Neural-network predictions for real and hypothetical materials

We ran ML-r2SCAN+rVV10 shifted to the HSE06 gap on WO2I2 (tungsten dioxydiiodide) (No. 26) and found that its direct absorption onset at α = 10 μm⁻¹ is 1.97 eV. We ran ML-r2SCAN shifted to the HSE06 gap on KCeO(AsO4) (No. 15) and found that its direct absorption onset at α = 10 μm⁻¹ is 4.72 eV. When KBaGdMo3O12 (No. 5) is calculated with ML-r2SCAN+U shifted to the HSE06 gap, the direct absorption onset at α = 10 μm⁻¹ is 5.45 eV. When Mn7As22O48 (No. 201) is calculated with ML-r2SCAN+U shifted to the HSE06 gap, the direct absorption onset at α = 10 μm⁻¹ is 4.87 eV. When Ba4MgCdCl12 (Cm) is calculated with ML-r2SCAN+rVV10 shifted to the HSE06 gap, the direct absorption onset at α = 10 μm⁻¹ is 6.35 eV. We ran ML-r2SCAN+rVV10 shifted to the HSE06 gap on KRbPaCl6 (No. 163) and found that its direct absorption onset at α = 10 μm⁻¹ is 6.46 eV. We ran ML-r2SCAN+U shifted to the HSE06 gap on AuCrF6 (No. 2) and found that its direct absorption onset at α = 10 μm⁻¹ is 2.82 eV. When Na3LaBi2S6 (No. 6) is calculated with ML-r2SCAN shifted to the HSE06 gap + spin-orbit coupling, the direct absorption onset at α = 10 μm⁻¹ is 2.48 eV. We ran ML-r2SCAN+U shifted to the HSE06 gap on SrFe2Nb2O9 (No. 42) and found that its direct absorption onset at α = 10 μm⁻¹ is 3.91 eV. When Fe2GeTe4 (I-4) is calculated with ML-r2SCAN+rVV10 shifted to the HSE06 gap, the direct absorption onset at α = 10 μm⁻¹ is 1.40 eV. When Cs4Cd3Cl10 (No. 139) is calculated with ML-r2SCAN+rVV10 shifted to the HSE06 gap, the direct absorption onset at α = 10 μm⁻¹ is 5.32 eV. When CsRbLi4B2Se6 (No. 81) is calculated with ML-r2SCAN+rVV10 shifted to the HSE06 gap, the direct absorption onset at α = 10 μm⁻¹ is 4.21 eV. When K7Zr6F31 (R-3) is calculated with ML-r2SCAN shifted to the HSE06 gap, the direct absorption onset at α = 10 μm⁻¹ is 8.77 eV. When SAs2 (No. 92) is calculated with ML-r2SCAN+rVV10 shifted to the HSE06 gap, the direct absorption onset at α = 10 μm⁻¹ is 2.46 eV. When K2Rb3Na3Li2Se5 (No. 129) is calculated with ML-r2SCAN shifted to the HSE06 gap + spin-orbit coupling, the direct absorption onset at α = 10 μm⁻¹ is 3.99 eV. When Li2PbMnF6 (R3) is calculated with ML-r2SCAN+U shifted to the HSE06 gap, the direct absorption onset at α = 10 μm⁻¹ is 6.46 eV. We ran ML-r2SCAN+U shifted to the HSE06 gap on K2TcCl4F2 (C2/m) and found that its direct absorption onset at α = 10 μm⁻¹ is 3.94 eV. We ran ML-r2SCAN+rVV10 shifted to the HSE06 gap on Na3Te2NBr10 (No. 139) and found that its direct absorption onset at α = 10 μm⁻¹ is 2.65 eV. When Na3CuNb4O12 (I4/mcm) is calculated with ML-r2SCAN+rVV10 shifted to the HSE06 gap, the direct absorption onset at α = 10 μm⁻¹ is 2.29 eV. We ran ML-r2SCAN shifted to the HSE06 gap on Li6Pu2O7 (No. 2) and found that its direct absorption onset at α = 10 μm⁻¹ is 3.89 eV. We ran ML-r2SCAN+U shifted to the HSE06 gap on SrFe(CO3)2 (No. 2) and found that its direct absorption onset at α = 10 μm⁻¹ is 6.30 eV. When GaFeSiNiO6 (No. 5) is calculated with ML-r2SCAN+U shifted to the HSE06 gap, the direct absorption onset at α = 10 μm⁻¹ is 3.85 eV. We ran ML-r2SCAN shifted to the HSE06 gap on NaBiTi2O6 (sodium bismuth titanate) (No. 191) and found that its direct absorption onset at α = 10 μm⁻¹ is 4.51 eV. We ran ML-r2SCAN shifted to the HSE06 gap on La4Mg2Ti2V2O13 (No. 1) and found that its direct absorption onset at α = 10 μm⁻¹ is 2.20 eV.